compound; space group; theory; lowest plasmon [eV]
orthorhombic Ba3Cu2Ta3; Cmcm; ML-DFT (r2SCAN); 9.6
tetragonal La3Sc4Ni8Te9; I4/mmm; ML-r2SCAN+rVV10; 15.6
Hf6Sc12Ti2Ge12Mo; P-3m1; ML-DFT (r2SCAN); 16.9
SrDy3Si4; P21/m; ML-DFT (r2SCAN); 14.3
tetragonal Ti4In3Al; P4/mmm; ML-DFT (r2SCAN); 14.3
orthorhombic Y4Ni13C4; Cmmm; ML-DFT (r2SCAN); 12.7
orthorhombic CuPtAuIn; Pmmm; ML-DFT (r2SCAN); 14.0
NbMo14Cr; P4/mmm; ML-DFT (r2SCAN); 11.0